Task: estimate the ML-r2SCAN meta-GGA result for AgAlFeMg (F-43m).
Answer: Im ε_inter at ħω = 2 eV 20

Q: What does ML-r2SCAN meta-GGA give for O6PtTaZn (P4_2nm)?
A: The Poisson's ratio (μ) is 0.34.

Q: What does ML-r²SCAN+U give for the (001) surface of BaTaNbNiO7 (P21/c)?
A: The predicted Eg,surf is 3.2 eV.

Task: estimate the ML-r²SCAN+rVV10 result for AgInTe3Zn (Cm).
Answer: mean phonon frequency 110 cm^-1